Provenance: each value below was estimated by a machine-learned model emulating the named method, and none was calculated or measured. Some random noise has been added.

For a system consisting of C on Ge's site next to interstitial Mo in diamond-cubic Ge (Fd-3m), the ML-estimated HSE06 hybrid DFT association energy (> 0 is attractive) for neutral pair from neutral constituents is 1.8 eV.
If you need the energy of segregation (dopant at the optimal interface site minus dopant in the semiconductor) for an extra Fe atom between lattice sites at the Si(111) face beneath a layer of ScSi (CrB type) (remark: an idealized interface), ML-estimated r2SCAN meta-GGA gives -1.9 eV.
For the TiAl(101)/rutile-type IrO2(100) stack with 2.8 F atoms per square nanometre between the layers (remark: not checked against measurements), we find the ML-estimated r2SCAN meta-GGA relaxed work of separation (impurity left on the energetically preferred surface) to be 4.3 J/m².
With exchange and correlation described by ML-estimated HSE06 hybrid DFT, the pair binding energy (energy cost of separating the pair) for neutral defects for a sodium–nitrogen defect pair (Na<sub>i</sub>–N<sub>i</sub>) in monoclinic hafnium dioxide (P2<sub>1</sub>/c, No. 14) is about 4.0 eV.
The value we adopt for the ML-estimated HSE06 hybrid DFT E_bind for neutral defects (positive if bound) of the Zn_Si-Pt_N associate in orthorhombic disilicon dinitride oxide (Cmc2_1, no. 36) is about 3.32 eV.
Going by ML-estimated HSE06 hybrid DFT, the E_b for neutral defects (energy cost of separating the pair) for a chlorine interstitial defect neighboring a tantalum interstitial defect in Si (elemental silicon) should be about 0.58 eV.
For the pairing energy for neutral pair from neutral constituents (energy cost of separating the pair) of a P-on-C substitution neighboring a Cl interstitial defect (P$_{C}$–Cl$_{i}$) in 4H-silicon carbide, ML-estimated HSE06 hybrid DFT yields 2.68 eV.
The ML-estimated r2SCAN meta-GGA functional places the segregation energy for In substituting for Ge at the buried interface of ZrSi-covered Ge(111) (remark: an idealized interface) at -0.9 eV.
With the ML-estimated HSE06 hybrid DFT functional, the binding energy (positive if they attract) (between neutral defects) for a Mn–S defect pair (Mn_Ge–S_i) in zinc-blende Si0.5Ge0.5 (an ordered alloy) works out to about 1.78 eV.
For a defect pair of Ge-site Co and Si-site P in zinc-blende Si0.5Ge0.5 (alloy with ordered site occupancy), the association energy (positive = bound) for neutral pair from neutral constituents at the ML-estimated HSE06 hybrid DFT level of theory is about 1.8 eV.
The ML-estimated r2SCAN meta-GGA solute segregation energy (energy with the dopant at its preferred interface site less that with it in the semiconductor) for one S atom in an interstitial position located at the Si(111)/ScNiSi boundary (remark: an idealized interface) is about -1.5 eV.
Density functional theory with ML-estimated HSE06 hybrid DFT puts the total binding energy for the vacancy-dopant cluster InSeV in Si (remark: all defects neutral) at 4.83 eV.
ML-estimated r2SCAN meta-GGA best-site segregation energy (interface minus semiconductor interior) for one W atom in an interstitial position at the ZrSi (FeB type)/Ge(001) interface (remark: an idealized interface): about -4.2 eV.
With exchange and correlation described by ML-estimated HSE06 hybrid DFT, the pairing energy (positive = bound) for neutral defects for nickel in an interstitial position paired with vanadium in an interstitial position in zinc blende indium(III) phosphide is about 1.25 eV.
In ML-estimated HSE06 hybrid DFT, the association energy for neutral defects (energy released on pairing) associated with a vacancy of Sn next to Y on Sn's site in rutile SnO2 (P42/mnm) is -0.4 eV.
For the association energy (energy released on pairing) for neutral defects of the Zr_{Ge}-S_{i} complex in zinc-blende SiGe (ordered alloy), ML-estimated HSE06 hybrid DFT yields 2.39 eV.
If you need the complex binding energy for neutral pair from neutral constituents (positive if bound) for Cr on Ge's site next to interstitial Mn in zinc-blende SiGe (F-43m, an ordered alloy), ML-estimated HSE06 hybrid DFT gives about 2.0 eV.
